ML-DFT (r2SCAN) predicts that TiNbAlTe$_2$Os$_2$ (Cm, monoclinic) has a r2SCAN E$_g$ w/o SOC of 0.47 eV.

ML-DFT (r2SCAN) gives C$_{12}$H$_9$O$_6$N$_4$P (P2$_1$, monoclinic) a r2SCAN E$_g$ w/o SOC of 2.36 eV.

ML-DFT (r2SCAN) gives FrBiF$_6$ (R$\bar{3}$, rhombohedral) a r2SCAN E$_g$ w/o SOC of 3.87 eV.

ML-DFT (r2SCAN) predicts that Rb3NiH5 (P4/mbm) has a r2SCAN E$_g$ w/o SOC of 2.35 eV.

ML-DFT (r2SCAN) predicts that Sr$_2$SnSe$_4$ (P$\bar{4}$m2, tetragonal) has a r2SCAN E$_g$ w/o SOC of 1.87 eV.

ML-DFT (r2SCAN) gives Re$_2$Ni$_3$Bi$_2$O$_{13}$ (C2/m, monoclinic) a r2SCAN E$_g$ w/o SOC of 1.67 eV.

ML-DFT (r2SCAN) gives Sr$_5$In$_2$Si$_2$N$_8$ (Pbcn, orthorhombic) a r2SCAN E$_g$ w/o SOC of 1.94 eV.

ML-DFT (r2SCAN) predicts that K$_2$LiPaSe$_4$ (P2/m, monoclinic) has a r2SCAN E$_g$ w/o SOC of 1.45 eV.

ML-DFT (r2SCAN) gives Cs2Zr(VO4)2 (P-3) a r2SCAN E$_g$ w/o SOC of 3.93 eV.

ML-DFT (r2SCAN) gives Cs$_3$K$_3$PmIn$_6$I$_{24}$Br$_3$ (P$\bar{1}$, triclinic) (remark: 4f levels left out) a r2SCAN E$_g$ w/o SOC of 2.55 eV.

ML-DFT (r2SCAN) gives K$_2$CeNp$_3$S$_8$I$_6$Br$_2$ (P$\bar{1}$, triclinic) a r2SCAN E$_g$ w/o SOC of 0.83 eV.

ML-DFT (r2SCAN) predicts that ordered K$_{0.75}$Cs$_{0.25}$Cl (I4/mmm, tetragonal) has a r2SCAN E$_g$ w/o SOC of 5.73 eV.

ML-DFT (r2SCAN) predicts that FrLiI$_2$ (P4/nmm, tetragonal) has a r2SCAN E$_g$ w/o SOC of 4.36 eV.

ML-DFT (r2SCAN) predicts that Hf$_{14}$Th$_3$Se$_7$N$_{18}$ (P3, trigonal) has a r2SCAN E$_g$ w/o SOC of 1.37 eV.

ML-DFT (r2SCAN) gives Rb3AuTe (rubidium gold telluride) (P63/mmc) a r2SCAN E$_g$ w/o SOC of 2.01 eV.

ML-DFT (r2SCAN) gives Ba$_4$Ca$_2$Pa$_3$Tl$_9$As$_{18}$ (Cc, monoclinic) a r2SCAN E$_g$ w/o SOC of 0.68 eV.

ML-DFT (r2SCAN) gives Cs2MnPbBr6 (P4/mmm) a r2SCAN E$_g$ w/o SOC of 1.88 eV.

ML-DFT (r2SCAN) predicts that Sr$_{11}$Mg$_2$Si$_2$Sb$_6$P$_2$ (P$\bar{3}$m1, trigonal) has a r2SCAN E$_g$ w/o SOC of 0.80 eV.

ML-DFT (r2SCAN) gives Rb$_{12}$TaTl$_2$InCl$_{18}$ (P2/m, monoclinic) a r2SCAN E$_g$ w/o SOC of 1.67 eV.

ML-DFT (r2SCAN) predicts that NaPdF3 (P31m) has a r2SCAN E$_g$ w/o SOC of 1.76 eV.

ML-DFT (r2SCAN) gives C$_{10}$H$_{17}$N$_3$TlS$_2$ (P$\bar{1}$, triclinic) a r2SCAN E$_g$ w/o SOC of 2.93 eV.

ML-DFT (r2SCAN) predicts that Ni$_5$O$_4$(OK)$_2$ (P$\bar{3}$m1, trigonal) has a r2SCAN E$_g$ w/o SOC of 2.02 eV.

ML-DFT (r2SCAN) predicts that SrYIO6 (P-31c) has a r2SCAN E$_g$ w/o SOC of 3.41 eV.

ML-DFT (r2SCAN) predicts that ordered Cs$_{0.125}$K$_{0.75}$Rb$_{0.125}$Cl (C2, monoclinic) has a r2SCAN E$_g$ w/o SOC of 5.72 eV.

ML-DFT (r2SCAN) predicts that cadmium chloride (Cmcm, orthorhombic) has a r2SCAN E$_g$ w/o SOC of 3.95 eV.

ML-DFT (r2SCAN) gives Cs$_2$ZrN$_2$O$_6$ (P$\bar{3}$m1, trigonal) a r2SCAN E$_g$ w/o SOC of 3.56 eV.

ML-DFT (r2SCAN) predicts that InCrO$_4$F (C2/m, monoclinic) has a r2SCAN E$_g$ w/o SOC of 2.79 eV.

ML-DFT (r2SCAN) gives K$_2$TlRuCl$_6$ (P$\bar{1}$, triclinic) a r2SCAN E$_g$ w/o SOC of 0.65 eV.

ML-DFT (r2SCAN) gives ordered Ba$_{0.5}$Sr$_{0.5}$LiYCl$_6$ (P$\bar{3}$1c, trigonal) a r2SCAN E$_g$ w/o SOC of 5.68 eV.

ML-DFT (r2SCAN) gives NaLiCeCl6 (P-31c) a r2SCAN E$_g$ w/o SOC of 1.87 eV.

ML-DFT (r2SCAN) gives Cs2ThAt6 (Fm-3m) a r2SCAN E$_g$ w/o SOC of 3.00 eV.

ML-DFT (r2SCAN) gives C$_2$H$_4$KO$_5$P (P2$_1$/c, monoclinic) a r2SCAN E$_g$ w/o SOC of 5.82 eV.